Rough figures, taken from calculations and perturbed at random

4H-SiC in P63mc, nearest-neighbor pair of P replacing a Si atom and Ga in place of one Si atom by approximate HSE06 → charge-neutral pair binding energy 3.82 eV
wurtzite AlN in P63mc, 1NN complex of the H interstitial with Y at a site normally held by Al by approximate HSE06 → reaction energy gain for Y_Al(0) + H_i(+1) → Y_Al–H_i(+1) 0.84 eV
monoclinic HfO2 in P21/c, Zr-on-Hf substitution directly beside a single Sc atom replacing Hf by approximate HSE06 → pair binding energy (Sc_Hf(0) + Zr_Hf(0) → Sc_Hf–Zr_Hf(0)) 0.03 eV
hexagonal La2O3, Si at a La site next to a missing O atom by approximate HSE06 → complex binding energy, Si_La(+1) + v_O(+1) → Si_La–v_O(+2) 0.19 eV
hexagonal GaN, interstitial N by approximate HSE06 → ε(+2/+1) referenced to the valence band edge 0.62 eV
alpha-Al2O3 in R-3c, C on O's site next to Hf on Al's site by approximate HSE06 → association energy for C_O(-1) + Hf_Al(+1) → C_O–Hf_Al(0) 1.08 eV
monoclinic ZrO2, nearest-neighbor pair of a H atom at an interstitial site and a vacant O site by approximate HSE06 → equilibrium binding energy at the host's own trapped hole's level -0.01 eV
diamond cubic Si, nearest-neighbour pair of a single C interstitial and Au occupying one Si site by approximate HSE06 (remark: Au_Si–C_i(-1) can rearrange into a lower defect; Au_Si–C_i can rearrange into a lower defect) → defect-pair binding energy for Au_Si(-1) + C_i(0) → Au_Si–C_i(-1) 1.53 eV
β-Ga2O3, N on the O sublattice in the first coordination shell of Fe at a site normally held by Ga by approximate HSE06 → binding energy (positive if they attract) (Fe_Ga(0) + N_O(+1) → Fe_Ga–N_O(+1)) 0.05 eV
HfZrO4 in Pc, N on the O site beside a F_O substitution, an ordered alloy by approximate HSE06 → binding energy (positive if they attract) (Fermi level at mid-gap) 0.54 eV
alpha-quartz SiO2, vacancy of O next to a vacancy of O by approximate HSE06 → thermodynamic 0/-1 level above the valence band 7.27 eV
rutile GeO2, F_O-V_O pair by approximate HSE06 → charge-neutral pair binding energy 0.88 eV
bixbyite In2O3, Ga on In's site next to N on O's site by approximate HSE06 → binding energy (positive if they attract) (between neutral defects) 0.02 eV